Learned estimates of DFT results for known or invented materials (not calculations):

| formula | space group | functional | result |
|---|---|---|---|
| LuZr2Cu4Si | Pmmn | ML-r²SCAN | elastic tensor component C11 198 GPa |
| Ti2Mo3Sn | P63/mmc | ML-r²SCAN | C_abs/V of a small sphere in water (700–1350 nm) 3.52 μm²/μm³ |
| IrTeP6 | C2/m | ML-r²SCAN | C_abs/V of a small sphere in water (700–1350 nm) 3.90 μm²/μm³ |
| BaTa2O6 | C2/m | ML-r²SCAN | elastic anisotropy index Aᵁ 1.73 |
| Sn5Ge5Se4S6 | P1 | ML-r2SCAN+rVV10 and r2SCAN | largest longitudinal piezoelectric stress constant 0.95 C/m2 |
| AuZrS2 | R-3m | ML-r²SCAN | elastic tensor component C13 62 GPa |
| Ba3CuSn2 | Ibam | ML-r²SCAN | bulk modulus 25 GPa |
| Pt2RhZnC | P4/mmm | ML-r²SCAN | ε_2 at 633 nm 27.4 |